Rough figures, taken from calculations and perturbed at random.

Based on approximate r2SCAN+rVV10 with HSE06 band edges, the valence band lineup (film measured from the substrate) for the cubic Sc₂O₃ (110)/cubic C (110) interface is estimated at -2.09 eV.
In this work, the valence band lineup (film measured from the substrate) for Fm-3m Mg2Sn(110) on P21/m HfSe3(001) at the approximate r2SCAN+rVV10 with HSE06 band edges level is 0.57 eV.
Next is the trigonal CaI₂ (0001)/monoclinic LaNbO₄ (010) interface, where approximate r2SCAN+rVV10 with HSE06 band edges puts the valence band lineup (film measured from the substrate) at about 1.3 eV.
The approximate r2SCAN+rVV10 with HSE06 band edges number for the valence band lineup (film measured from the substrate) of the orthorhombic CoAsS (010)/cubic SrTiO₃ (100) interface is 0.19 eV.
For reference, the approximate r2SCAN+rVV10 with HSE06 band edges valence band lineup (film measured from the substrate) for the tetragonal CuAlS₂ (110)/tetragonal HgCdTe₂ (112) [zincblende (110)] interface is -0.2 eV.
For the valence band lineup (film measured from the substrate) for the cubic IrSb₃ (110)/cubic PbPo (110) interface, the approximate r2SCAN+rVV10 with HSE06 band edges value is 0.6 eV.
Modelling the cubic Bi₄Ge₃O₁₂ (100)/tetragonal Zr₃GeO₈ (001) interface with approximate r2SCAN+rVV10 with HSE06 band edges, one finds that the valence band lineup (film measured from the substrate) is about 1.0 eV.
The valence band lineup (film measured from the substrate) for the cubic CaF₂ (110)/cubic SrN₂O₆ (110) interface, according to approximate r2SCAN+rVV10 with HSE06 band edges, is about -1.04 eV.
For a system consisting of the cubic AlAs (110)/cubic Ca₃PN (110) interface, the approximate r2SCAN+rVV10 with HSE06 band edges valence band lineup (film measured from the substrate) is about -1.35 eV.
The approximate r2SCAN+rVV10 with HSE06 band edges data give the valence band lineup (film measured from the substrate) for the orthorhombic SrBi₂Ta₂O₉ (100)/cubic GaP (100) interface as about -2.30 eV.
The approximate r2SCAN+rVV10 with HSE06 band edges data give the valence band lineup (film measured from the substrate) for the cubic MgTe₂ (100)/orthorhombic SrIn₂O₄ (001) interface as 2.17 eV.
